# Predictions of a model fitted to DFT for possibly hypothetical materials (not calculations)

When LuV(PO₄)₂ (C2/m) is calculated with ML-r2SCAN+U, the inverse volume compressibility is 103 GPa. When TmMnGe (P-62m) is calculated with ML-r2SCAN meta-GGA, the inverse volume compressibility is 87 GPa. When Ti₁₅V₁₆Zn₄W₅ (P4/mmm) is calculated with ML-r2SCAN meta-GGA, the inverse volume compressibility is 133 GPa. When Mo₂Pd₃Ir₄ (C2/m) is calculated with ML-r2SCAN meta-GGA, the inverse volume compressibility is 293 GPa. When SnFeAl₁₁ (C2/m) is calculated with ML-r2SCAN meta-GGA, the inverse volume compressibility is 85 GPa. We ran ML-r2SCAN+rVV10 on Y₈P₃S₅ (P-3) and found that its inverse volume compressibility is 89 GPa. We ran ML-r2SCAN meta-GGA on PuHfTiOs₂ (P-42m) and found that its inverse volume compressibility is 162 GPa. When ordered Sn₀.₇₅Ge₀.₂₅Te (P4/mmm) is calculated with ML-r2SCAN+rVV10, the inverse volume compressibility is 48 GPa. When Sr4OF6 (P63mc) is calculated with ML-r2SCAN meta-GGA, the inverse volume compressibility is 69 GPa. When Sc₃Ga₃Al (C2/m) is calculated with ML-r2SCAN meta-GGA, the inverse volume compressibility is 86 GPa. When HfSn₂Pt₉RhAu₂ (C2/m) is calculated with ML-r2SCAN meta-GGA, the inverse volume compressibility is 208 GPa. We ran ML-r2SCAN meta-GGA on MgGe (R-3m) and found that its inverse volume compressibility is 58 GPa. When MnCd₇Re₇TeO₃₂ (I-42m) is calculated with ML-r2SCAN+U, the inverse volume compressibility is 88 GPa. We ran ML-r2SCAN+rVV10 on Hg₂AsS (P-6m2) and found that its inverse volume compressibility is 45 GPa. When Ba₂BeZrS₅ (Cmc2₁) is calculated with ML-r2SCAN+rVV10, the inverse volume compressibility is 48 GPa. We ran ML-r2SCAN meta-GGA on V2Pt3Ru3 (Pmmm) and found that its inverse volume compressibility is 289 GPa.